GeSbTeS glass (atomic ratio Ge:Sb:Te:S = 18:33:29:20)
functional: ML-r2SCAN+rVV10
remark: a learned potential made the glass
mean bond length ⟨d⟩: 2.686 angstrom

amorphous Fe53Al24Ti23 oxynitride with 50% N
functional: ML-r2SCAN+rVV10
remark: a learned potential made the glass
mean bond length ⟨d⟩: 2.049 angstrom